Surrogate-model predictions

crystal & functional & work of separation per unit area [J/m^2] \\
\hline
ScAl₃C₃(0001) grown on CaO(100) & estimated r²SCAN+rVV10 & 1.5 \\
BeO(0001)A grown on CdAs₂(100) & estimated r²SCAN+rVV10 & 0.7 \\
Ag₂BaSnS₄(001) grown on ScTaO₄(010) & estimated r²SCAN+rVV10 & 0.6 \\
Mo₃Ge(100) grown on MnPt(110) & estimated r²SCAN+rVV10 & 3.7 \\